ML-RPBE gives a Si₆Pd₅Pt₅(041) slab in Pbam, orthorhombic a RPBE-calculated oxygen adsorption energy ΔE_O* of -0.38 eV.

ML-r²SCAN gives YNi₆Mo₄N₈ in C2/m, monoclinic a bulk modulus K of 256 GPa.

ML-r²SCAN predicts that AlTlCrO₅ in P1̄, triclinic has an electron effective mass of 4.7 mₑ.

ML-r²SCAN with HSE06 band edges predicts that the Ti₂N/H-terminated diamond (100) metal-semiconductor junction (remark: this method failed a lab check) has an electron barrier height of 4.73 eV.

ML-r²SCAN predicts that a dilute Pt solute in Mo in Im-3m has a solution energy referenced to the solute's elemental chemical potential of 0.33 eV.

an ML model of the study of a defect (r²SCAN+rVV10, against HSE06's band edges) predicts that an interstitial Sn atom (Snᵢ) in Tl₂LaCeSe₄ in P2/m, monoclinic (remark: further charges may be stable) has a defect formation energy (DFE) with EF at the center of the band gap, under defect-favoring growth conditions of 1.99 eV.

ML-r²SCAN+rVV10 predicts that bilayer ZrSeS (remark: this method failed a lab check) has an energy per unit area required to separate the layers of 0.278 J m-2.

ML-r²SCAN predicts that a KSrSb(311) slab in F4̄3m, cubic has a surface energy per unit area of 0.44 J m-2.

ML-HSE gives BaMgSnS₄ in Fdd2, orthorhombic a predicted band gap of 3.71 eV.

ML-r²SCAN+rVV10 predicts that Sr₂Si (001) covered by YSe (100) (remark: this method failed a lab check) has a work per unit area to separate the interface into two free surfaces of 0.76 J m-2.

an ML model of a learned potential gives a-Te₃₈As₃₅Se₁₈Ge₉ a volumetric mass density of 4.91 g/cm^3.

ML-r²SCAN gives Rb₂NbNiS₄ in Cc, monoclinic an ε_elec from r2SCAN of 4.74.

ML-r²SCAN with HSE06's shift gives amorphous Al63Si18Ba19 oxynitride with 39% N (remark: a learned potential made the glass; this method failed a lab check) a predicted band gap energy by the Tauc method of 4.33 eV.

ML-HSE06+SOC gives an InAs/AlAs₀.₆₈₇₅Sb₀.₃₁₂₅ heterostructure grown on In₀.₉₃₇₅Ga₀.₀₆₂₅As(110) (remark: this method failed a lab check) a VBM of InAs relative to AlAs₀.₆₈₇₅Sb₀.₃₁₂₅ of 0.04 eV.

ML-r²SCAN+rVV10 with HSE06 band edges predicts that P-3m1 Tm2O2S(01-11) on Pm-3m TlCl(110) (remark: 4f levels left out) has a VBM of Tm₂O₂S relative to TlCl of 0.26 eV.

ML-r²SCAN gives La₄Y₄Tl₂Te₃Se₃ in P2/m, monoclinic a bulk modulus K of 63 GPa.

ML-r²SCAN predicts that Cu6Sn5 in C2/m has an elastic shear modulus of 40.0 GPa.

ML-r²SCAN with HSE06 band edges predicts that Br on Se's site in ZnRh2Se4 in Fd-3m (remark: further charges may be stable) has a (+/0) charge transition level above the VBM of 1.21 eV.

ML-r²SCAN with HSE06 band edges predicts that the Pt₃Si/GaP (100) metal-semiconductor junction (remark: this method failed a lab check) has an electron barrier height of 1.30 eV.

ML-r²SCAN+rVV10 predicts that cubic Sn (110) covered by cubic CdSe (110), lattice match 2 (remark: this method failed a lab check) has a work per unit area to separate the interface into two free surfaces of 1.17 J m-2.

ML-r²SCAN+rVV10 gives rhombohedral LaAlO₃ (101̄4) covered by Bi₂Te₃ (0001) (remark: this method failed a lab check) a work per unit area to separate the interface into two free surfaces of 0.34 J m-2.

ML-r²SCAN predicts that an AgMg₃O₄(110) slab in Pm3̄m, cubic has a surface energy per unit area of 1.14 J m-2.

ML-r²SCAN predicts that a neutral Cu vacancy defect (VCu) in Cs₂Cu₂NpS₄ in C2/m, monoclinic (Cu-rich) has an E_form of 0.62 eV.

ML-r²SCAN gives Cu3HgMg2AlSiTe8 in P-4 (temperature: 300) a direction-averaged phonon thermal conductivity of the isotopically pure crystal at 300 K from the Boltzmann transport equation with r2SCAN of 2.28 W/(m·K).